Task: estimate the ML-r2SCAN+rVV10 result for Zn₅H₈ClSi₃ (C2/m, no. 12).
Answer: hole mass 0.8 m_e

Q: What does ML-r2SCAN+U give for pyroxene SrMnGe₂O₆?
A: The hole mass is 9 m_e.

Q: What does ML-r²SCAN give for Ba₂Sr₄Nb₃I₃O₁₈ (Fm3̄m, no. 225)?
A: The hole mass is 1.4 m_e.

Q: What does ML-r2SCAN+rVV10 give for KRbSn2Te8 (P2/m)?
A: The hole mass is 0.6 m_e.

Task: estimate the ML-r2SCAN+rVV10 result for NaCuCl₂ (C2/m, no. 12).
Answer: hole mass 5 m_e

Q: What does ML-r2SCAN+U give for SrWAsO6 (P312)?
A: The hole mass is 5 m_e.

Q: What does ML-r2SCAN+rVV10, without spin-orbit coupling, averaged at 300 K, over all directions give for SnSeS (P2₁/c, no. 14)?
A: The mean hole mass is 1.4 mₑ.

Q: What does ML-r2SCAN+rVV10 give for Cs₂RbLa₃HfS₈ (C2/c, no. 15)?
A: The hole mass is 2.1 m_e.

Q: What does ML-r2SCAN+U give for CoSbAsO₆ (P3̄1c, no. 163)?
A: The hole mass is 7 m_e.

Q: What does ML-r²SCAN give for Na₃LaTi₂V₂O₁₂ (C2, no. 5)?
A: The hole mass is 3.2 m_e.

Q: What does ML-r²SCAN give for LiBiHgCl₆ (P3̄1c, no. 163)?
A: The hole mass is 2.0 m_e.

Task: estimate the ML-r2SCAN+U result for CaTi7PWO19 (P2/m).
Answer: hole mass 11 m_e